{"formula": "SrCN2(01-12) [R-3m]/Ba2HfS4(001) [I4/mmm] interface", "xc": "ML-r2SCAN+rVV10 with HSE06 band edges", "valence band offset ΔE_v (positive if lower in Ba2HfS4) [eV]": -0.54}
{"formula": "R3c BiFeO3(11-20) on P63/mmc MoS2(0001)", "xc": "ML-r2SCAN+rVV10 with HSE06 band edges", "valence band offset ΔE_v (positive if lower in MoS2) [eV]": -1.33}
{"formula": "In6S7(100) [P21/m]/Cu3TaSe4(110) [P-43m] interface", "xc": "ML-r2SCAN+rVV10 with HSE06 band edges", "valence band offset ΔE_v (positive if lower in Cu3TaSe4) [eV]": 0.32}
{"formula": "SrSe(100) [Fm-3m]/KMnF3(111) [Pm-3m] interface, coincidence cell 2", "xc": "ML-r2SCAN+rVV10 with HSE06 band edges", "valence band offset ΔE_v (positive if lower in KMnF3) [eV]": 1.70}
{"formula": "BN(0001) [P63/mmc]/Zr3GeO8(101) [I-42m] interface", "xc": "ML-r2SCAN+rVV10 with HSE06 band edges", "valence band offset ΔE_v (positive if lower in Zr3GeO8) [eV]": 0.45}
{"formula": "ZnIn2Se4(100) [I-4]/MgGeN2(100) [Pna21] interface, coincidence cell 2", "xc": "ML-r2SCAN+rVV10 with HSE06 band edges", "valence band offset ΔE_v (positive if lower in MgGeN2) [eV]": 0.63}
{"formula": "I-42d CdSnAs2(110) on F-43m CdTe(110)", "xc": "ML-r2SCAN+rVV10 with HSE06 band edges", "valence band offset ΔE_v (positive if lower in CdTe) [eV]": 0.40}
{"formula": "Pmn21 Cu2MgSiS4(010) on Pa-3 MgSe2(110)", "xc": "ML-r2SCAN+rVV10 with HSE06 band edges", "valence band offset ΔE_v (positive if lower in MgSe2) [eV]": -0.04}
{"formula": "InSb(110) [F-43m]/Cu2O(111) [Pn-3m] interface", "xc": "ML-r2SCAN+rVV10 with HSE06 band edges", "valence band offset ΔE_v (positive if lower in Cu2O) [eV]": 0.85}
{"formula": "P63/mmc LaSeF(0001) on Fd-3m C(111), fit 2", "xc": "ML-r2SCAN+rVV10 with HSE06 band edges", "valence band offset ΔE_v (positive if lower in C) [eV]": 1.03}
{"formula": "MgTiO3(01-12) [R-3]/InSb(110) [F-43m] interface", "xc": "ML-r2SCAN+rVV10 with HSE06 band edges", "valence band offset ΔE_v (positive if lower in InSb) [eV]": -3.52}
{"formula": "As2S3(010) [P21/c]/ZrO2(110) [Fm-3m] interface", "xc": "ML-r2SCAN+rVV10 with HSE06 band edges", "valence band offset ΔE_v (positive if lower in ZrO2) [eV]": 0.61}
{"formula": "Bi2S3(100) [Pnma]/NiF2(110) [P42/mnm] interface", "xc": "ML-r2SCAN+rVV10 with HSE06 band edges", "valence band offset ΔE_v (positive if lower in NiF2) [eV]": 1.90}
{"formula": "Ag3PO4(100) [P-43n]/MgS(100) [Fm-3m] interface", "xc": "ML-r2SCAN+rVV10 with HSE06 band edges", "valence band offset ΔE_v (positive if lower in MgS) [eV]": -0.45}
{"formula": "MgB9N(0001) [R-3m]/ZnSe(110) [F-43m] interface", "xc": "ML-r2SCAN+rVV10 with HSE06 band edges", "valence band offset ΔE_v (positive if lower in ZnSe) [eV]": 0.66}
{"formula": "KTaO3(110) [Pm-3m]/CuGaO2(01-12) [R-3m] interface", "xc": "ML-r2SCAN+rVV10 with HSE06 band edges", "valence band offset ΔE_v (positive if lower in CuGaO2) [eV]": -2.64}
{"formula": "ThSiO4(100) [I41/amd]/SmSF(001) [P4/nmm] interface", "xc": "ML-r2SCAN+rVV10 with HSE06 band edges", "remark": "4f levels left out", "valence band offset ΔE_v (positive if lower in SmSF) [eV]": -2.01}
{"formula": "Rb2Se(111) [Fm-3m]/GaS(0001) [P63/mmc] interface", "xc": "ML-r2SCAN+rVV10 with HSE06 band edges", "valence band offset ΔE_v (positive if lower in GaS) [eV]": 1.76}
{"formula": "ZrSe3(001) [P21/m]/MoS2(0001) [P63/mmc] interface", "xc": "ML-r2SCAN+rVV10 with HSE06 band edges", "valence band offset ΔE_v (positive if lower in MoS2) [eV]": -0.15}
{"formula": "BaGeO3(001) [P212121]/CuGaO2(01-12) [R-3m] interface", "xc": "ML-r2SCAN+rVV10 with HSE06 band edges", "valence band offset ΔE_v (positive if lower in CuGaO2) [eV]": -2.79}
{"formula": "Pr2O3(0001) [P-3m1]/YCuS2(001) [Pnma] interface, coincidence cell 2", "xc": "ML-r2SCAN+rVV10 with HSE06 band edges", "remark": "4f levels left out", "valence band offset ΔE_v (positive if lower in YCuS2) [eV]": -1.18}
{"formula": "ZnAl2O4(110) [Fd-3m]/Sb2S3(100) [Pnma] interface", "xc": "ML-r2SCAN+rVV10 with HSE06 band edges", "valence band offset ΔE_v (positive if lower in Sb2S3) [eV]": -2.06}
{"formula": "P21 Te2O5(001) on P4/mbm RbAlF4(001)", "xc": "ML-r2SCAN+rVV10 with HSE06 band edges", "valence band offset ΔE_v (positive if lower in RbAlF4) [eV]": -0.30}
{"formula": "ZnGa2Se4(001) [I-4]/SrF2(110) [Fm-3m] interface", "xc": "ML-r2SCAN+rVV10 with HSE06 band edges", "valence band offset ΔE_v (positive if lower in SrF2) [eV]": 4.76}
{"formula": "Mg2Sn(111) [Fm-3m]/BaAu2O4(112) [I41/a] interface", "xc": "ML-r2SCAN+rVV10 with HSE06 band edges", "valence band offset ΔE_v (positive if lower in BaAu2O4) [eV]": 2.03}
{"formula": "BaNiO3(10-10) [P63/mmc]/AlN(10-10) [P63mc] interface", "xc": "ML-r2SCAN+rVV10 with HSE06 band edges", "valence band offset ΔE_v (positive if lower in AlN) [eV]": -1.21}
{"formula": "ZrSe2(0001) [P-3m1]/BeO(11-20) [P63mc] interface", "xc": "ML-r2SCAN+rVV10 with HSE06 band edges", "valence band offset ΔE_v (positive if lower in BeO) [eV]": 2.49}
{"formula": "P41212 MgAs4(101) on P312 SrGeTeO6(11-20), fit 2", "xc": "ML-r2SCAN+rVV10 with HSE06 band edges", "valence band offset ΔE_v (positive if lower in SrGeTeO6) [eV]": 3.24}
{"formula": "YCuO2(11-22) [P63/mmc]/Ca3WO6(10-1) [P21/c] interface, coincidence cell 2", "xc": "ML-r2SCAN+rVV10 with HSE06 band edges", "valence band offset ΔE_v (positive if lower in Ca3WO6) [eV]": 1.96}
{"formula": "TlBiS2(10-14) [R-3m]/SrGd2O4(001) [Pnma] interface", "xc": "ML-r2SCAN+rVV10 with HSE06 band edges", "remark": "4f levels left out", "valence band offset ΔE_v (positive if lower in SrGd2O4) [eV]": 1.99}
{"formula": "P21/c XeF4(11-1) on C2/m CuNbO3(110)", "xc": "ML-r2SCAN+rVV10 with HSE06 band edges", "valence band offset ΔE_v (positive if lower in CuNbO3) [eV]": -1.85}
{"formula": "NaCl(100) [Fm-3m]/SnS2(0001) [P-3m1] interface", "xc": "ML-r2SCAN+rVV10 with HSE06 band edges", "valence band offset ΔE_v (positive if lower in SnS2) [eV]": -0.30}